glassy Sn–Ge–Te (10 at.% Sn, 14 at.% Ge and 76 at.% Te) / ML-r2SCAN+rVV10 (remark: a learned potential made the glass) / density: 5.7 g/cm³
amorphous K77Mg23 oxide / ML-r2SCAN+rVV10 (remark: a learned potential made the glass) / density: 3.0 g/cm³
amorphous S25Ga4Se71 / ML-r2SCAN+rVV10 (remark: a learned potential made the glass) / density: 3.7 g/cm³
glassy In–Ge–Se–S (5 at.% In, 18 at.% Ge, 35 at.% Se and 42 at.% S) / ML-r2SCAN+rVV10 (remark: a learned potential made the glass) / density: 3.5 g/cm³
glassy BaNbOx (Ba:Nb = 75:25) / ML-r2SCAN+rVV10 (remark: a learned potential made the glass) / density: 5.3 g/cm³
glassy TaWGeOx (Ta:W:Ge = 63:24:13) / ML-r2SCAN+rVV10 (remark: a learned potential made the glass) / density: 6.4 g/cm³
amorphous As3Se52Te45 / ML-r2SCAN+rVV10 (remark: a learned potential made the glass) / density: 5.1 g/cm³
glassy TaLaNbOx (Ta:La:Nb = 55:30:15) / ML-r2SCAN+rVV10 (remark: a learned potential made the glass) / density: 6.9 g/cm³
amorphous Sr51Zr49 oxynitride with 48% N / ML-r2SCAN+rVV10 (remark: a learned potential made the glass) / density: 4.8 g/cm³
glassy HfYOx (Hf:Y = 91:9) / ML-r2SCAN+rVV10 (remark: a learned potential made the glass) / density: 9.2 g/cm³
glassy germanium silicon zirconium hafnium oxide (Si/(Ge+Si+Zr+Hf) = 0.23, Zr/(Ge+Si+Zr+Hf) = 0.18, Hf/(Ge+Si+Zr+Hf) = 0.15) / ML-r2SCAN+rVV10 (remark: a learned potential made the glass) / density: 4.5 g/cm³
glassy Si-Zr-O-N (cation ratio Si:Zr = 75:25, N/(N+O) = 0.28) / ML-r2SCAN+rVV10 (remark: a learned potential made the glass) / density: 3.3 g/cm³